Pb$_2$TmSbO$_6$ [R$\bar{3}$] (for T = 300 K) was studied in ML-r²SCAN, where its κ$_L$ (isotopically pure) equals 1.24 W/(m K). a PtSn/β-Ga$_2$O$_3$ (001) Schottky contact was studied in ML-r²SCAN, where its interfacial energy equals 1.51 J/m^2. Within ML-r2SCAN+rVV10, a film of TaB (010) [Cmcm] on Au (111) [Fm$\bar{3}$m] (remark: this method failed a lab check) is found to have an interfacial work of separation of 4.07 J/m^2. 77.3SiO$_2$-15.3Y$_2$O$_3$-7.4Al$_2$O$_3$ glass (mol%) was studied in an ML model of a learned potential, where its mass density equals 3.02 g cm⁻³. the rock salt-type MgO (001)–Nb (110) interface was studied in ML-r2SCAN+rVV10 (remark: this method failed a lab check), where its interfacial work of separation equals 0.89 J/m^2. Within ML-r²SCAN, Si$_2$B$_{11}$P [Cm] is found to have a formation energy per atom of -0.15 eV atom⁻¹. Within ML-r2SCAN with HSE06 band edges, an As-for-Sn substitution ($\mathrm{As_{Sn}}$) in Al$_4$SnO$_7$ [Pmn2$_1$] (remark: further charges may be stable) is found to have a (+/0) donor level above the valence band of 2.85 eV. the Ag (110)/1L-SnSe$_2$ junction was studied in ML-r2SCAN+rVV10 with HSE06 band edges (remark: this method failed a lab check), where its Schottky barrier to the conduction band equals 0.02 eV. Fe on K's site in KAc(SO4)2 [P-1] (in the growth that favours it most) was studied in ML-r2SCAN with HSE06 band edges (remark: further charges may be stable), where its defect formation energy at mid-gap equals 2.06 eV. Within ML-HSEsol, RbLaAg2SnTe4 [P1] is found to have a predicted bandgap of 1.43 eV. SrZrSi2O7 [C2] was studied in ML-r2SCAN, quasi-harmonic to first order, where its r²SCAN orientation-averaged coefficient of linear thermal expansion at 300 K equals 2.9 10⁻⁶/K. MgTaVCoIr2Sb3 [Cc] (at 300 K) was studied in ML-r²SCAN, where its κ$_L$ (isotopically pure) equals 8.5 W/(m K).